Crystal  Space group  Case  Functional  Remark  Result
As2S3(010) on CaZn2As2(10-11)  -  -  ML-r2SCAN+rVV10 with HSE06 band edges  -  valence band offset ΔEv (positive if lower in CaZn2As2) -2.2 eV
Pu2NBr3  C2/m  temperature: 300  ML-r2SCAN  -  isotopically pure average lattice thermal conductivity at 300 K (r2SCAN, BTE) 1.7 W/mK
Y2O2(O2)  P3_121  (20-21) facet  ML-r2SCAN  -  ionization energy 5.4 eV
film of Si3Ti on a-Al2O3  -  -  ML-r2SCAN  a learned potential made the glass; this method failed a lab check  effective work function (EWF) 4.1 eV
Rh2Si  Fm-3m  (110) facet  an ML model of the study of adsorption in HSE06+D4 (starting from r2SCAN's structures)  -  E_ads(H) from HSE06+D4 -0.7 eV
Al0.4375Ga0.5625As0.625P0.375/Al0.5Ga0.5As0.6875P0.3125 heterostructure, pseudomorphic on AlSb(001)  -  -  ML-HSE06 with spin–orbit coupling  this method failed a lab check  valence band offset ΔEv (positive if lower in Al0.5Ga0.5As0.6875P0.3125) 0.0 eV
Zr4GeN3  P-3m1  (11-21) surface  ML-r2SCAN  -  surface energy 1.7 J m-2
amorphous SiO2/HfO2 with a mixed-oxide dipole layer (75% Na, 25% Rb)  -  -  ML-r2SCAN  a learned potential made the glass; this method failed a lab check; the HfO2 is largely crystalline  ΔVth -1.85 V